Rough figures, taken from calculations and perturbed at random

approximate HSE06 gives the complex formed by P on the Si site and a C self-interstitial in 4H-silicon carbide (P6_3mc) a complex binding energy for neutral defects (energy released on pairing) of 2.15 eV.
approximate HSE06 gives the complex formed by C on the O site and Ti on the In site in bixbyite indium(III) oxide (Ia-3) (remark: C_O–Ti_In(+7) has rearranged away from the named sites; the host may rearrange around C_O–Ti_In(+7); C_O–Ti_In(+7) may not be converged; C_O(+6) may not be converged) a complex binding energy for (C_O–Ti_In)••••••• from C_O•••••• + Ti_In• (energy released on pairing) of -0.95 eV.
approximate HSE06 gives Ge on Ga's site next to a vacancy of O in beta-Ga2O3 (C2/m) a complex binding energy for (Ge_Ga–Vac_O)• from Ge_Ga• + Vac_O× (energy released on pairing) of 0.54 eV.
approximate HSE06 predicts that the complex formed by Mg on the Si site and Mg on the Si site in low quartz (silica) (remark: Mg_Si–Mg_Si(-3) may not be converged; Mg_Si–Mg_Si can rearrange into a lower defect) has a complex binding energy for (Mg_Si–Mg_Si)′′′ from Mg_Si′′ + Mg_Si′ (energy released on pairing) of -1.03 eV.
approximate HSE06 gives the complex formed by the C interstitial and the C interstitial in silicon (Si) a complex binding energy for neutral defects (energy released on pairing) of 2.81 eV.
approximate HSE06 gives the complex formed by a substitutional P dopant and a monovacancy in germanium (Ge) a complex binding energy for (P_Ge–Vac_Ge)× from P_Ge• + Vac_Ge′ (energy released on pairing) of 0.65 eV.
approximate HSE06 gives Hf on Al's site next to Li on Al's site in wurtzite AlN (P63mc) a complex binding energy for (Hf_Al–Li_Al)• from Hf_Al• + Li_Al× (energy released on pairing) of 0.01 eV.
approximate HSE06 predicts that the complex formed by C on the O site and Zr on the Hf site in o-hafnia (Pca2_1) has a complex binding energy for (C_O–Zr_Hf)••• from C_O••• + Zr_Hf× (energy released on pairing) of -0.07 eV.
approximate HSE06 gives the complex formed by Sc on the Ga site and the H interstitial in gallium nitride (GaN) a complex binding energy for (Sc_Ga–H_i)• from Sc_Ga× + H_i• (energy released on pairing) of 0.61 eV.
approximate HSE06 predicts that Ta on Hf's site next to Y on Hf's site in HfZrO4 (Pc) (an ordered alloy) has a complex binding energy for (Ta_Hf–Y_Hf)• from Ta_Hf• + Y_Hf× (energy released on pairing) of -0.63 eV.
approximate HSE06 predicts that the complex formed by O on the P site and Sn on the In site in indium phosphide (InP) has a complex binding energy for neutral defects (energy released on pairing) of 1.24 eV.
approximate HSE06 gives the complex formed by F on the O site and N on the O site in tetragonal zirconium silicate (ZrSiO4) (I4_1/amd) (remark: F_O–N_O(+5) may not be converged; the host may rearrange around F_O–N_O(+5); the host may rearrange around N_O(+4)) a complex binding energy for (F_O–N_O)••••• from F_O• + N_O•••• (energy released on pairing) of -0.81 eV.
approximate HSE06 gives the complex formed by N on the O site and Y on the Ge site in alpha-quartz germania (P3_121) (remark: N_O–Y_Ge(+3) can rearrange into a lower defect; N_O–Y_Ge(+3) may not be converged; N_O–Y_Ge can rearrange into a lower defect; a lower state of N_O–Y_Ge(+3) may be missing; the host may rearrange around N_O(+2); Y_Ge can rearrange into a lower defect; the host may rearrange around Y_Ge(+1)) a complex binding energy for (N_O–Y_Ge)••• from N_O•• + Y_Ge• (energy released on pairing) of 2.7 eV.
approximate HSE06 gives B on Ge's site next to Sb on Si's site in zinc-blende SiGe (F-43m) (an ordered alloy) a complex binding energy for neutral defects (energy released on pairing) of 1.35 eV.
approximate HSE06 predicts that the complex formed by Zn on the Al site and the H interstitial in alpha-aluminum oxide has a complex binding energy for (Zn_Al–H_i)•• from Zn_Al• + H_i• (energy released on pairing) of 0.06 eV.
approximate HSE06 predicts that the complex formed by La on the Hf site and Y on the Hf site in tetragonal hafnium silicate (HfSiO4) (I4_1/amd) has a complex binding energy for neutral defects (energy released on pairing) of -0.11 eV.